Surrogate-model predictions

compound	space group	case	functional	remark	result
alpha-quartz SiO2	P3221	one Al atom in place of a host Si atom as a nearest neighbour of one Ca atom in place of a host Si atom	ML-HSE06	shallow levels aren't counted	E_C − ε(-2/-3) 3 eV
rutile SnO2	-	Be_Sn substitution paired with germanium replacing a tin atom	ML-predicted HSE06	shallow levels aren't counted	charge transition level (-1/-2) below the conduction band minimum 1.23 eV